Surrogate-model predictions

{"formula": "thorium(111)/cubic tantalum nitride (100)", "xc": "surrogate r2SCAN+rVV10", "ideal work of separation (W_sep) [J/m^2]": 2.57}
{"formula": "vanadium(110)/nickel antimonide (0001)", "xc": "surrogate r2SCAN+rVV10", "ideal work of separation (W_sep) [J/m^2]": 4.25}
{"formula": "platinum(001)/ZrO2-terminated barium zirconate (001) interface", "xc": "surrogate r2SCAN+rVV10", "remark": "this method failed a lab check: a work of adhesion's change between two substrates", "separation work [J/m^2]": 1.59}
{"formula": "I4/mcm Ta2Si(101) on Pbam Ru5Si3(010)", "xc": "surrogate r2SCAN+rVV10", "ideal work of separation (W_sep) [J/m^2]": 4.9}
{"formula": "Pm-3m FeCo(110) on I222 Ag2BaSnS4(001)", "xc": "surrogate r2SCAN+rVV10", "remark": "this method failed a lab check: work of separation", "ideal work of separation (W_sep) [J/m^2]": 1.83}
{"formula": "tin(100)/hafnium germanate (112) interface", "xc": "surrogate r2SCAN+rVV10", "remark": "this method failed a lab check: a work of adhesion's change between two substrates", "separation work [J/m^2]": 1.09}
{"formula": "Ba2ZnAs2(010)/CuNbO3(110)", "xc": "surrogate r2SCAN+rVV10", "ideal work of separation (W_sep) [J/m^2]": 1.02}
{"formula": "Fm-3m Co2FeAl(100) on P4/nmm CaHBr(001)", "xc": "surrogate r2SCAN+rVV10", "remark": "this method failed a lab check: work of separation", "ideal work of separation (W_sep) [J/m^2]": 0.49}
{"formula": "P6222 TaGe2(0001) on P42/ncm AuI(001)", "xc": "surrogate r2SCAN+rVV10", "remark": "this method failed a lab check: work of separation", "ideal work of separation (W_sep) [J/m^2]": 0.71}
{"formula": "P6/mmm NbB2(10-11) on Fm-3m Pd(111)", "xc": "surrogate r2SCAN+rVV10", "ideal work of separation (W_sep) [J/m^2]": 3.84}
{"formula": "rubidium tetrafluoroaluminate (100)/manganese phosphorus trisulfide (001)", "xc": "surrogate r2SCAN+rVV10", "ideal work of separation (W_sep) [J/m^2]": 0.24}
{"formula": "P63/mmc NbSe2(0001) on R-3m SrUO4(01-12)", "xc": "surrogate r2SCAN+rVV10", "remark": "this method failed a lab check: work of separation", "ideal work of separation (W_sep) [J/m^2]": 0.37}
{"formula": "yttrium(0001)/V-terminated vanadium aluminum carbide (0001) interface", "xc": "surrogate r2SCAN+rVV10", "remark": "this method has passed no lab check, and failed one on pairs that react", "separation work [J/m^2]": 3.2}
{"formula": "germanium(110)/BaCu2O2(100)", "xc": "surrogate r2SCAN+rVV10", "ideal work of separation (W_sep) [J/m^2]": 1.01}
{"formula": "Pm-3n Mo3Ge(100) on Pnma IrGe(001)", "xc": "surrogate r2SCAN+rVV10", "ideal work of separation (W_sep) [J/m^2]": 3.72}
{"formula": "Ag(001) on NaTaO3(120) (orthorhombic perovskite structure)", "xc": "surrogate r2SCAN+rVV10", "remark": "this method failed a lab check: a work of adhesion's change between two substrates", "separation work [J/m^2]": 0.54}
{"formula": "silver(111)/lanthanum borate (100)", "xc": "surrogate r2SCAN+rVV10", "remark": "this method failed a lab check: work of separation", "ideal work of separation (W_sep) [J/m^2]": 0.72}
{"formula": "antimony(0001)/lead fluoride (110) interface", "xc": "surrogate r2SCAN+rVV10", "remark": "this method failed a lab check: a work of adhesion's change between two substrates", "separation work [J/m^2]": 0.23}
{"formula": "HgCdTe2(001) [zincblende (100)]/NaInSe2(10-14)", "xc": "surrogate r2SCAN+rVV10", "ideal work of separation (W_sep) [J/m^2]": 0.3}
{"formula": "Cmcm ZrSi2(021) on Pnma Ni2Si(101)", "xc": "surrogate r2SCAN+rVV10", "ideal work of separation (W_sep) [J/m^2]": 3.43}
{"formula": "zirconium carbide (100)/niobium tetratelluride (100)", "xc": "surrogate r2SCAN+rVV10", "ideal work of separation (W_sep) [J/m^2]": 0.85}
{"formula": "Fm-3m NaCl(110) on Pnma SrSnO3(001)", "xc": "surrogate r2SCAN+rVV10", "ideal work of separation (W_sep) [J/m^2]": 0.98}
{"formula": "ditungsten carbide (111)/cadmium uranate (010)", "xc": "surrogate r2SCAN+rVV10", "remark": "this method failed a lab check: work of separation", "ideal work of separation (W_sep) [J/m^2]": 2.47}
{"formula": "ditantalum nitride (0001)/hafnium ditelluride (0001)", "xc": "surrogate r2SCAN+rVV10", "ideal work of separation (W_sep) [J/m^2]": 1.57}